Calculated results with some random noise added

With approximate hybrid DFT (HSE06), we obtain for the Zr–Zn complex (ZrAl–ZnAl) in 2H-aluminium nitride an E<sub>bind</sub> (Zn<sub>Al</sub><sup>×</sup> + Zr<sub>Al</sub><sup>•</sup> -> (Zn<sub>Al</sub>-Zr<sub>Al</sub>)<sup>•</sup>, isolated defects minus complex) of -0.11 eV. Calculations on Mg on Si's site next to a vacancy of Si in 4H-SiC [P63mc] with approximate hybrid DFT (HSE06) (remark: Mg_Si–v_Si(0) can rearrange into a lower defect; Mg_Si–v_Si can rearrange into a lower defect; v_Si can rearrange into a lower defect) yield an E<sub>bind</sub> (Mg<sub>Si</sub><sup>×</sup> + V<sub>Si</sub><sup>×</sup> -> (Mg<sub>Si</sub>-V<sub>Si</sub>)<sup>×</sup>, isolated defects minus complex) of 1.23 eV. Calculations on C on O's site next to interstitial F in alpha-quartz SiO2 [P3221] with approximate hybrid DFT (HSE06) (remark: C_O–F_i(-3) can rearrange into a lower defect; C_O–F_i(-3) may not be converged; C_O–F_i can rearrange into a lower defect; F_i can rearrange into a lower defect) yield an E<sub>bind</sub> (C<sub>O</sub>′′ + F<sub>i</sub>′ -> (C<sub>O</sub>-F<sub>i</sub>)′′′, isolated defects minus complex) of -0.98 eV. Calculations on the Zr–Sn complex (ZrGa–SnGa) in monoclinic gallium sesquioxide with approximate hybrid DFT (HSE06) yield an E<sub>bind</sub> (n-type limit, E<sub>F</sub> = E<sub>c</sub>, isolated defects minus complex) of -0.37 eV. With approximate hybrid DFT (HSE06), we obtain for the Zr–Ca complex (ZrAl–CaAl) in corundum (aluminum(III) oxide) an E<sub>bind</sub> (p-type limit, E<sub>F</sub> = E<sub>v</sub>, isolated defects minus complex) of -0.19 eV. Calculations on the vacancy–C complex (VB–CB) in c-boron nitride with approximate hybrid DFT (HSE06) yield an E<sub>bind</sub> (C<sub>B</sub><sup>•</sup> + V<sub>B</sub>′′ -> (C<sub>B</sub>-V<sub>B</sub>)′, isolated defects minus complex) of 1.68 eV. With approximate hybrid DFT (HSE06), we obtain for the Zn–N complex (ZnIn–NO) in bixbyite diindium trioxide an E<sub>bind</sub> (N<sub>O</sub><sup>••••</sup> + Zn<sub>In</sub><sup>×</sup> -> (N<sub>O</sub>-Zn<sub>In</sub>)<sup>••••</sup>, isolated defects minus complex) of 2.71 eV. Calculations on the H–Nb complex (H<sub>i</sub>–Nb<sub>Mo</sub>) in molybdenite (moly disulfide) [P6<sub>3</sub>/mmc] with approximate hybrid DFT (HSE06) yield an E<sub>bind</sub> (Nb<sub>Mo</sub>′ + H<sub>i</sub><sup>•</sup> -> (Nb<sub>Mo</sub>-H<sub>i</sub>)<sup>×</sup>, isolated defects minus complex) of 0.61 eV. Calculations on Be on In's site next to a vacancy of In in zinc-blende InP [F-43m] with approximate hybrid DFT (HSE06) (remark: Be_In–v_In(0) can rearrange into a lower defect; the host may rearrange around Be_In–v_In(0); Be_In–v_In can rearrange into a lower defect; v_In(0) can rearrange into a lower defect; the host may rearrange around v_In(0); v_In can rearrange into a lower defect) yield an E<sub>bind</sub> (p-type limit, E<sub>F</sub> = E<sub>v</sub>, isolated defects minus complex) of 2 eV. Calculations on the C–B complex (CGe–BGe) in diamond-cubic germanium [Fd-3m] with approximate hybrid DFT (HSE06) yield an E<sub>bind</sub> (p-type limit, E<sub>F</sub> = E<sub>v</sub>, isolated defects minus complex) of -0.14 eV. Calculations on the Ge–C complex (GeGa–CN) in wurtzite gallium mononitride with approximate hybrid DFT (HSE06) (remark: the host may rearrange around C_N(+3)) yield an E<sub>bind</sub> (p-type limit, E<sub>F</sub> = E<sub>v</sub>, isolated defects minus complex) of 0.27 eV. With approximate hybrid DFT (HSE06), we obtain for Al on Zr's site next to Ta on Hf's site in HfZrO4 [Pc] (an ordered alloy) an E<sub>bind</sub> (Al<sub>Zr</sub><sup>×</sup> + Ta<sub>Hf</sub><sup>•</sup> -> (Al<sub>Zr</sub>-Ta<sub>Hf</sub>)<sup>•</sup>, isolated defects minus complex) of 0.19 eV.